amorphous Ga38As3S59 / ML-r2SCAN+rVV10 (remark: a learned potential made the glass) / density 3.47 g/cm³
Ge44Sb12Sn5Te39 glass / ML-r2SCAN+rVV10 (remark: a learned potential made the glass) / density 5.64 g/cm³
non-crystalline P0.78Y0.11Hf0.11O1.34N0.66 / ML-r2SCAN+rVV10 (remark: a learned potential made the glass) / density 3.64 g/cm³
glassy Fe38Ni37P25 / ML-DFT-r2SCAN (remark: a learned potential made the glass) / density 7.39 g/cm³
76Al2O3-24Nb2O5 glass (mol%) / ML-r2SCAN+rVV10 (remark: a learned potential made the glass) / density 3.75 g/cm³
amorphous Si58La33Fe9 oxynitride with 38% N / ML-r2SCAN+rVV10 (remark: a learned potential made the glass) / density 4.43 g/cm³
66.7SiO2-33.3Al2O3 glass (mol%) / ML-r2SCAN+rVV10 (remark: a learned potential made the glass) / density 2.58 g/cm³
glassy Fe66B23Zr11 / ML-DFT-r2SCAN (remark: a learned potential made the glass) / density 7.15 g/cm³
87TeO2-10.7Al2O3-2.3Ta2O5 glass (mol%) / ML-r2SCAN+rVV10 (remark: a learned potential made the glass) / density 5.27 g/cm³
amorphous Ga65Mo35 / ML-DFT-r2SCAN (remark: a learned potential made the glass) / density 7.96 g/cm³
84Al2O3-16Y2O3 glass (mol%) / ML-r2SCAN+rVV10 (remark: a learned potential made the glass) / density 3.54 g/cm³
In10S67Se23 glass / ML-r2SCAN+rVV10 (remark: a learned potential made the glass) / density 3.06 g/cm³
76.6In2O3-19.8SnO2-3.6Al2O3 glass (mol%) / ML-r2SCAN+rVV10 (remark: a learned potential made the glass) / density 6.75 g/cm³
77.2HfO2-13.5P2O5-3.5Nb2O5-5.8SiO2 glass (mol%) / ML-r2SCAN+rVV10 (remark: a learned potential made the glass) / density 6.74 g/cm³
Zn25Sb18In13Se44 glass / ML-r2SCAN+rVV10 (remark: a learned potential made the glass) / density 5.44 g/cm³
34.8In2O3-51.9SnO2-13.3Nb2O5 glass (mol%) / ML-r2SCAN+rVV10 (remark: a learned potential made the glass) / density 6.38 g/cm³
amorphous Y49Ba32Mo12Sr7 oxide / ML-r2SCAN+rVV10 (remark: a learned potential made the glass) / density 5.24 g/cm³
78TiO2-22SiO2 glass (mol%) / ML-r2SCAN+rVV10 (remark: a learned potential made the glass) / density 3.47 g/cm³
W80B15N5 glass / ML-DFT-r2SCAN (remark: a learned potential made the glass) / density 16.65 g/cm³
amorphous Zr52Ti39Fe9 oxide / ML-r2SCAN+rVV10 (remark: a learned potential made the glass) / density 4.91 g/cm³
71.1HfO2-20.5La2O3-8.4SrO glass (mol%) / ML-r2SCAN+rVV10 (remark: a learned potential made the glass) / density 7.86 g/cm³
81.7HfO2-18.3Ta2O5 glass (mol%) / ML-r2SCAN+rVV10 (remark: a learned potential made the glass) / density 9.00 g/cm³
amorphous Ti51Al44Lu5 oxide / ML-r2SCAN+rVV10 (remark: a learned potential made the glass) / density 3.97 g/cm³
In23As11Si8Se58 glass / ML-r2SCAN+rVV10 (remark: a learned potential made the glass) / density 4.80 g/cm³